Within ML-r2SCAN+rVV10 with HSE06 band edges, P4/mmm NbIr(110) on R-3m KSmS2(10-14) (remark: this method failed a lab check; 4f levels left out) is found to have an electron barrier of 0.52 eV.

amorphous Sb-Se-La (47 at.% Se and 4 at.% La, balance Sb) was studied in ML-r²SCAN (remark: a learned potential made the glass), where its static dielectric constant equals 31.8.

TlNdPaTe3 (Cmcm) was studied in ML-r2SCAN+rVV10, where its hole mass equals 11.3 m_e.

LaSr7In4O12Cl4 (Cm) was studied in ML-r2SCAN+rVV10, where its shear modulus equals 37.2 GPa.

RbCsCaH4 (P1) was studied in ML-HSE06, where its estimated band gap equals 4.19 eV.

PdPtCu2 (P4/mmm) was studied in ML-r²SCAN, where its formation energy equals -0.13 eV per atom.

ScNiAl2 (Cmcm) was studied in ML-r²SCAN, where its shear modulus equals 74 GPa.

Within ML-r2SCAN+rVV10, amorphous titanium hafnium lanthanum niobium oxide (Hf/(Ti+Hf+La+Nb) = 0.32, La/(Ti+Hf+La+Nb) = 0.16, Nb/(Ti+Hf+La+Nb) = 0.12) (remark: a learned potential made the glass) is found to have a formation energy of -3.49 eV/atom.